Neural-network predictions for possibly hypothetical materials (not first-principles results):

Calculations on the Co (0001)/Hf-ended SrHfO₃ (101) interface with ML-r²SCAN+rVV10 with HSE06 band edges yield an electron barrier of 2.73 eV.
With ML-r²SCAN and HSE06, we obtain for Ga₂Ti₂O₇ (space group P2/m) a static dielectric constant of 25.6.